In0.0625Ga0.9375P/Al0.125Ga0.875P on Ge(110) by ML-HSE06 + SOC (remark: this method failed a lab check) → valence band discontinuity ΔEv (positive if higher in In₀.₀₆₂₅Ga₀.₉₃₇₅P) 0.0 eV
In₀.₁₈₇₅Al₀.₈₁₂₅As₀.₇₅P₀.₂₅/AlP on a (001) GaP substrate by ML-HSE06 + SOC (remark: this method failed a lab check) → valence band discontinuity ΔEv (positive if higher in In₀.₁₈₇₅Al₀.₈₁₂₅As₀.₇₅P₀.₂₅) 0.8 eV
Hg0.25Cd0.6875Mg0.0625Se0.4375Te0.5625/In0.5625Al0.125Ga0.3125As on InP(001) by ML-HSE06 + SOC (remark: this method failed a lab check) → valence band discontinuity ΔEv (positive if higher in Hg₀.₂₅Cd₀.₆₈₇₅Mg₀.₀₆₂₅Se₀.₄₃₇₅Te₀.₅₆₂₅) 0.2 eV
Al₀.₁₂₅Ga₀.₈₇₅As₀.₈₁₂₅P₀.₁₈₇₅/HgₓMg₁₋ₓS (x = 0.3125) on a (001) GaAs substrate by ML-HSE06 + SOC (remark: this method failed a lab check) → valence band discontinuity ΔEv (positive if higher in Al₀.₁₂₅Ga₀.₈₇₅As₀.₈₁₂₅P₀.₁₈₇₅) 1.5 eV
Al₀.₆₈₇₅Ga₀.₃₁₂₅P₀.₆₂₅Sb₀.₃₇₅/AlAs on a (110) Ge substrate by ML-HSE06 + SOC (remark: this method failed a lab check) → valence band discontinuity ΔEv (positive if higher in Al₀.₆₈₇₅Ga₀.₃₁₂₅P₀.₆₂₅Sb₀.₃₇₅) 0.6 eV
AlP/InₓGa₁₋ₓAs (x = 0.5) on a (110) AlAs₀.₆₈₇₅Sb₀.₃₁₂₅ substrate by ML-HSE06 + SOC (remark: this method failed a lab check) → valence band discontinuity ΔEv (positive if higher in AlP) -0.8 eV
In0.0625Al0.8125Ga0.125As0.9375Sb0.0625/In0.1875Ga0.8125P0.6875Sb0.3125 on GaAs(001) by ML-HSE06 + SOC (remark: this method failed a lab check) → valence band discontinuity ΔEv (positive if higher in In₀.₀₆₂₅Al₀.₈₁₂₅Ga₀.₁₂₅As₀.₉₃₇₅Sb₀.₀₆₂₅) -0.5 eV
GaAs₀.₁₂₅P₀.₆₂₅Sb₀.₂₅/InₓAl₁₋ₓP (x = 0.1875) on a (001) GaAs substrate by ML-HSE06 + SOC (remark: this method failed a lab check) → valence band discontinuity ΔEv (positive if higher in GaAs₀.₁₂₅P₀.₆₂₅Sb₀.₂₅) 0.9 eV
AlAs₁₋ₓPₓ (x = 0.6875)/AlAs on a (110) Zn₀.₈₇₅Mg₀.₁₂₅S substrate by ML-HSE06 + SOC (remark: this method failed a lab check) → valence band discontinuity ΔEv (positive if higher in AlAs₀.₃₁₂₅P₀.₆₈₇₅) -0.5 eV
In0.4375Ga0.5625As/InP on In0.4375Ga0.5625As(001) by ML-HSE06 + SOC (remark: this method failed a lab check) → valence band discontinuity ΔEv (positive if higher in In₀.₄₃₇₅Ga₀.₅₆₂₅As) 0.4 eV
In0.5625Ga0.4375As/In0.1875Al0.6875Ga0.125As on GaAs0.75Sb0.25(001) by ML-HSE06 + SOC (remark: this method failed a lab check) → valence band discontinuity ΔEv (positive if higher in In₀.₅₆₂₅Ga₀.₄₃₇₅As) 0.5 eV
Si₁₋ₓGeₓ (x = 0.71875)/AlₓGa₁₋ₓAs (x = 0.5625) on a (001) GaP substrate by ML-HSE06 + SOC (remark: this method failed a lab check) → valence band discontinuity ΔEv (positive if higher in Si₀.₂₈₁₂₅Ge₀.₇₁₈₇₅) 0.7 eV